* LiBaN (Pca21): ML-r²SCAN+rVV10 m$_h$* 1.89 m0